amorphous Si81Al10Sr9 oxynitride with 60% N; ML-r2SCAN+rVV10 (remark: a learned potential made the glass); formation energy -1.8 eV/atom
As14 Ca3 Si8 in P21/c, monoclinic, oxygen-for-arsenic substitution (OAs), under the most favorable growth conditions for the defect; ML-r2SCAN with HSE06 band edges (remark: further charges may be stable); formation energy with Fermi level in mid gap 2.1 eV
Bi2 Cu1 O6 P1 in C2, monoclinic, nitrogen-for-oxygen substitution (NO); ML-DD-RSH-CAM (remark: further charges may be stable); transition level above valence band (0/-1) 1.7 eV
LuPt on amorphous Al2O3; ML-r2SCAN (remark: a learned potential made the glass); unrelaxed work of separation 2.5 J/m²
As1 H2 Li1 Se2 in C2/m, monoclinic; ML-r2SCAN+rVV10; hole mass 0.9 m_e
Nb2Ni3Se8 (niobium nickel selenide) in Pbam, orthorhombic, selenium-site vacancy (VSe); ML-r2SCAN+rVV10 with HSE06 band edges (remark: further charges may be stable); transition level above valence band (0/-1) 0.7 eV
amorphous Ni52Y29Si19 oxide; ML-r2SCAN+rVV10 (remark: a learned potential made the glass); density 4.8 g/cm³
Ag2ZnIn2S5 (silver zinc indium sulfide) in Cm, monoclinic, phosphorus-for-sulfur substitution (PS); an ML model of the study of a defect (r2SCAN, against HSE06's band edges) (remark: further charges may be stable); defect's formation energy in mid-gap, under the growth that favours it 1.0 eV
non-crystalline Hf0.46Sr0.26Mg0.2Al0.08O1.5; ML-r2SCAN+rVV10 (remark: a learned potential made the glass); Young's modulus 106 GPa
At1 Cr1 Po1 (001) in P21/m, monoclinic; ML-r2SCAN+rVV10; surface energy 0.1 J/m2
Ca4 O24 Si5 Sr4 Ti3 (100) in P1, triclinic; ML-r2SCAN; surface energy 1.1 J/m2
amorphous SiO2/HfO2 stack with a layer of radium oxide at a cation areal density of 3.6×10¹⁴ cm⁻²; ML-r2SCAN (remark: a learned potential made the glass; this method failed a lab check; the HfO2 is largely crystalline); threshold shift -1.12 V
1L-PdS2 in contact with Tl (10-10); ML-r2SCAN+rVV10; unrelaxed work of separation 0.5 J/m²
Pt5In2Ge (platinum indium germanide) in Pbam, orthorhombic; ML-r2SCAN; estimated band gap 0.0 eV
intermetallic La6Zr4Ni12Rh3 in Pmmm, orthorhombic; ML-r2SCAN; phonon-limited resistivity at 300 K 59 μΩ cm
BaTiN2 in R-3m; ML-r2SCAN; hole mass 0.5 m_e